Estimated by a model fitted to DFT

cubic AlAs, Cu incorporated on the Al sublattice adjacent to an As self-interstitial (Cu_Al–As_i); ML-hybrid DFT (HSE06) (remark: shallow levels aren't counted); transition level above valence band (0/-1): 1.03 eV
B4 OZn, Sn incorporated on the Zn sublattice adjacent to Ta incorporated on the Zn sublattice (SnZn–TaZn); ML-estimated hybrid DFT (HSE06) (remark: shallow levels aren't counted); transition level below conduction band (+3/+2): 0.81 eV
2H-AlN, As incorporated on the N sublattice adjacent to a N self-interstitial (As_N–N_i); estimated hybrid DFT (HSE06) (remark: shallow levels aren't counted); transition level above valence band (+1/0): 2.39 eV
corundum (Al2O3), As incorporated on the Al sublattice adjacent to Sr incorporated on the Al sublattice (AsAl–SrAl); surrogate hybrid DFT (HSE06); binding energy (positive if they attract) (between neutral defects): 3.41 eV
rutile GeO2 in P42/mnm, interstitial H next to interstitial H; ML-estimated hybrid DFT (HSE06) (remark: shallow levels aren't counted); transition level below conduction band (+2/0): 0.22 eV
monoclinic GaInO4Zn in P2/m, Na incorporated on the Zn sublattice adjacent to an In monovacancy (NaZn–VIn), modeled as an ordered alloy; ML-estimated hybrid DFT (HSE06); binding energy (positive if they attract) (Na_Zn(0) + v_In(0) → Na_Zn–v_In(0)): 1.16 eV
orthorhombic HfO2 in Pca2_1, Sn incorporated on the Hf sublattice adjacent to Sn incorporated on the Hf sublattice (SnHf–SnHf); ML-predicted hybrid DFT (HSE06); binding energy (positive if they attract) (Sn_Hf(0) + Sn_Hf(+1) → Sn_Hf–Sn_Hf(+1)): 0.14 eV
diamond-cubic Ge in Fd-3m, S on Ge's site next to Te on Ge's site; ML-hybrid DFT (HSE06) (remark: shallow levels aren't counted); transition level above valence band (+2/0): 0.65 eV
bixbyite In2O3 in Ia-3, Al incorporated on the In sublattice adjacent to As incorporated on the In sublattice (AlIn–AsIn); estimated hybrid DFT (HSE06); binding energy (positive if they attract) (Fermi level at the host's own trapped hole's level): -0.1 eV
zinc-blende AsGa, interstitial Cd diffusion, charge state +2; estimated DFT (r2SCAN); migration barrier: 0.59 eV
diamond (C), substitutional Mg impurity adjacent to a F interstitial defect (Mg_C–F_i); surrogate hybrid DFT (HSE06) (remark: shallow levels aren't counted); transition level above valence band (+1/0): 0.22 eV
GaSb in F-43m, S migration by the interstitial mechanism, zinc-blende, charge 0; ML-predicted hybrid DFT (HSE06); migration barrier: 0.93 eV